Machine-learning estimates, not calculations

A Pd_Si-P_C pair in 3C-silicon carbide (F-43m, No. 216) was studied in surrogate HSE06 hybrid DFT, where its binding energy of the complex (> 0 is attractive) for (P_C–Pd_Si)⁰ from P_C⁺ + Pd_Si⁻ equals 0.98 eV. A Ti_Hf-Re_Hf pair in monoclinic hafnium oxide was studied in ML-predicted HSE06 hybrid DFT, where its binding energy of the complex (> 0 is attractive) for (Re_Hf–Ti_Hf)³⁻ from Re_Hf²⁻ + Ti_Hf⁻ equals -0.25 eV. A Sr_Zr-As_O pair in ordered Hf₀.₅Zr₀.₅O₂ (Pc, No. 7) (atomically ordered alloy) was studied in surrogate HSE06 hybrid DFT, where its binding energy of the complex (> 0 is attractive) for (As_O–Sr_Zr)³⁻ from As_O⁻ + Sr_Zr²⁻ equals -0.26 eV. Within ML-predicted HSE06 hybrid DFT, a Sr_Al-Ga_Al pair in alpha-alumina (R-3c, No. 167) is found to have a binding energy of the complex (> 0 is attractive) for (Ga_Al–Sr_Al)⁺ from Ga_Al⁰ + Sr_Al⁺ of 0.17 eV.